Machine-learning estimates for materials that may not exist:

1. melt-quenched amorphous Ti-Ba-Y-O-N (cation ratio Ti:Ba:Y = 44:36:20, N/(N+O) = 0.14): ML-r²SCAN+rVV10 (remark: a learned potential made the glass) Young's modulus 72 GPa